TlTe4MoS11 (space group P4/mmm, tetragonal); ML-r²SCAN; cohesive energy (E_coh) 2.93 eV/atom
Zr2CrIr5Pt2Pb2 (space group Cmce); ML-r²SCAN; cohesive energy (E_coh) 6.10 eV/atom
Ba2Ca4MnV2O14 (space group C2/c); ML-r2SCAN+rVV10; cohesive energy (E_coh) 5.84 eV/atom
SnAg2O2S (space group Cmc21, orthorhombic); ML-r2SCAN+rVV10; cohesive energy (E_coh) 3.79 eV/atom